Estimated by a model fitted to DFT

| Crystal | Method | Remark | Interfacial work of separation [J/m^2] |
|---|---|---|---|
| LuIr<sub>2</sub> (100) [Fd-3m]/Hf<sub>3</sub>Ge<sub>2</sub> (100) [P4/mbm] stack | ML-predicted r²SCAN+rVV10 | - | 4.62 |
| DyH<sub>2</sub> (111) [Fm-3m]/Ir<sub>4</sub>Si<sub>5</sub> (10-1) [P2<sub>1</sub>/m] stack | ML-predicted r²SCAN+rVV10 | - | 2.51 |
| Pnma NiSi(011) on R-3m RbLaO2(0001) | ML-predicted r²SCAN+rVV10 | this method failed a lab check: work of separation | 0.48 |
| YSi (010) [Cmcm]/InF<sub>3</sub> (10-14) [R-3c] stack | ML-predicted r²SCAN+rVV10 | this method failed a lab check: work of separation | 3.18 |
| MgAg (110) [Pm-3m]/SrSi<sub>6</sub>N<sub>8</sub> (010) [Imm2] stack | ML-predicted r²SCAN+rVV10 | this method failed a lab check: work of separation | 1.8 |
| Cmcm Ca3VN3(010) on P6322 BaAl2O4(10-10) | ML-predicted r²SCAN+rVV10 | - | 2.68 |
| NbN (10-10) [P-6m2]/Ba<sub>2</sub>Bi<sub>2</sub>O<sub>5</sub> (100) [P2<sub>1</sub>/c] stack | ML-predicted r²SCAN+rVV10 | this method failed a lab check: work of separation | 1.17 |
| Ta<sub>2</sub>C (0001) [P-3m1]/SrMg<sub>2</sub>Sb<sub>2</sub> (0001) [P-3m1] stack | ML-predicted r²SCAN+rVV10 | this method failed a lab check: work of separation | 2.06 |
| GaN (11−20) with an AgMg (110) overlayer | ML-predicted r²SCAN+rVV10 | this method failed its lab check | 1.72 |
| LaZn (100) [Pm-3m]/ScGe<sub>2</sub> (021) [Cmcm] stack | ML-predicted r²SCAN+rVV10 | - | 2.61 |
| MnSb (10-10) [P6<sub>3</sub>/mmc]/YCuS<sub>2</sub> (100) [Pnma] stack | ML-predicted r²SCAN+rVV10 | this method failed a lab check: work of separation | 0.61 |
| P63/mmc AuSn(0001) on Pm-3m TbHg(110) | ML-predicted r²SCAN+rVV10 | - | 2.42 |